Predictions of a model fitted to DFT for possibly hypothetical materials:

Within ML-r2SCAN+rVV10, Rb2SCl6 (space group Fm-3m) (at 300 K) is found to have a lattice thermal diffusivity of 0.58 mm²/s.
Within ML-r²SCAN, Zr3Si2GeC6 (space group P1, #1) (for T = 300 K) is found to have a lattice thermal diffusivity of 6.7 mm²/s.
Within ML-r2SCAN+U, dolomite-type BaSn(BO3)2 (for T = 300 K) is found to have a lattice thermal diffusivity of 2.02 mm²/s.
SrCa3Ge8N4O14 (space group P-1) (at 300 K) was studied in ML-r²SCAN, where its lattice thermal diffusivity equals 0.65 mm²/s.